# Neural-network predictions for materials that may not exist

## Tl$_{3}$Ni on top of a-SiO$_{2}$
ML-DFT (r2SCAN) results
remark: a learned potential made the glass
unrelaxed W$_{sep}$: 0.09 J/m²

## Pnma GeSe(001) on R-3c LaAlO3(10-14)
ML-r2SCAN+rVV10 with HSE06 band edges results
valence band offset of GeSe with respect to LaAlO$_{3}$: 2.94 eV

## RbLaGeSe4 (P21)
ML-r2SCAN+rVV10 results
modulus of elasticity in shear: 12.4 GPa

## amorphous Si$_{0.94}$Al$_{0.06}$O$_{0.266}$N$_{1.136}$
ML-r2SCAN+rVV10 results
remark: a learned potential made the glass
Young's modulus (Y): 229 GPa

## La4SnGe4 (P42/nmc)
ML-r2SCAN+rVV10 results
remark: without LO-TO splitting
maximum zone-center phonon frequency (no LO-TO splitting): 206 1/cm

## NaTl$_{2}$VCl$_{6}$ (#12)
ML-r2SCAN+U+rVV10 results
modulus of elasticity in shear: 9.9 GPa

## ZnGa$_{26}$C$_{27}$ (#12), neutral C-site vacancy ($\mathrm{V_{C}}$), in the carbon-rich limit
ML-DFT (r2SCAN) results
energy of formation: -0.08 eV

## rhodium (#225), isolated Ir solute atom
ML-DFT (r2SCAN) results
solution energy E$_{sol}$ (elemental solute reference): -0.02 eV

## In0.75Al0.25As0.75Sb0.25/GaSb on In0.25Al0.75Sb(110)
ML-HSE06+SOC results
remark: this method failed a lab check
conduction band offset of GaSb with respect to In$_{0.75}$Al$_{0.25}$As$_{0.75}$Sb$_{0.25}$: 0.48 eV

## Os(0001) on C-ended WC(0001) (tungsten carbide structure)
ML-r2SCAN+rVV10 results
remark: this method failed a lab check
ideal work of separation: 6.38 J/m²

## Ba$_{5}$In$_{2}$Sn$_{5}$ (#12)
ML-DFT (r2SCAN) results
ω$_{p}$: 1.94 eV

## Ca$_{2}$SnSe$_{3}$ (#164), Ir interstitial defect ($\mathrm{Ir_{i}}$)
an ML model of the study of a defect (r2SCAN+rVV10, against HSE06's band edges) results
remark: further charges may be stable
formation energy of the defect with the Fermi level at mid-gap, under growth conditions that favour it: 2.86 eV